Surrogate-model predictions

Formula & Functional & Remark & Work of separation [J/m²] \\
\hline
cubic SrTl (111) on top of hexagonal WS$_{2}$ (0001) & ML-estimated r2SCAN+rVV10 & this method failed a lab check: work of separation & 1.01 \\
rhombohedral Pt$_{3}$Te$_{4}$ (0001) on top of orthorhombic Ir$_{2}$Si (001) & ML-estimated r2SCAN+rVV10 & - & 1.5 \\
cubic SrMg (100) on top of rhombohedral B$_{6}$P (10$\bar{1}$1) & ML-estimated r2SCAN+rVV10 & this method failed a lab check: work of separation & 2.88 \\
P63/mmc Ti(10-11) on Pm-3m ScAl3(100) & ML-estimated r2SCAN+rVV10 & - & 4.03 \\
cubic ScNiSb (110) on top of tetragonal ThOS (001) & ML-estimated r2SCAN+rVV10 & - & 0.92 \\
cubic LaPd$_{3}$ (100) on top of β-Mo$_{2}$N (001) & ML-estimated r2SCAN+rVV10 & - & 3.46 \\
orthorhombic Pd$_{3}$B (110) on top of bcc V (110) & ML-estimated r2SCAN+rVV10 & - & 4.44 \\
rhombohedral GaF$_{3}$ (01$\bar{1}$2) on top of monoclinic ZnV$_{2}$O$_{6}$ (001) & ML-estimated r2SCAN+rVV10 & - & 0.8 \\
cubic HfRu (100) on top of tetragonal Co$_{2}$B (211) & ML-estimated r2SCAN+rVV10 & - & 5.2 \\
half-Heusler YNiSb (110) on top of cubic ScNiBi (110) & ML-estimated r2SCAN+rVV10 & - & 3.1 \\
tetragonal ZrH$_{2}$ (101) on top of hexagonal WN (10$\bar{1}$0) & ML-estimated r2SCAN+rVV10 & - & 2.6 \\
F-43m ZnS(110) on P2/c YTaO4(001) & ML-estimated r2SCAN+rVV10 & - & 0.67 \\
Rh (111) on a B-terminated rhenium diboride-structured ReB$_{2}$ (0001) substrate & ML-estimated r2SCAN+rVV10 & this method has passed no lab check, and failed one on pairs that react & 4.05 \\
Fm-3m Cu(100) on Pm-3n Nb3Sn(110) & ML-estimated r2SCAN+rVV10 & - & 3.9 \\
cubic RuAl (111) on top of orthorhombic Ni$_{2}$Ge (101) & ML-estimated r2SCAN+rVV10 & - & 4.25 \\
tetragonal YB$_{4}$ (100) on top of monoclinic In$_{6}$S$_{7}$ (101) & ML-estimated r2SCAN+rVV10 & this method failed a lab check: work of separation & 1.62 \\